# ML estimates for known or invented materials

Within ML-DFT (r2SCAN), Cu8Sr3BaAs9 (I-4m2) is found to have a formation energy of -0.60 eV per atom. Within ML-DFT (r2SCAN), the GaCdLiP2 (110) surface (I212121) is found to have a surface energy of 0.65 J/m². Ru6Sn2Ag21ZnMg4 (P42/mmc) was studied in ML-DFT (r2SCAN), where its formation energy equals 0.03 eV per atom. Within ML-DFT (r2SCAN), the Be4Co2Sn (001) surface (Immm) is found to have an adsorption energy of O by r2SCAN of -0.68 eV.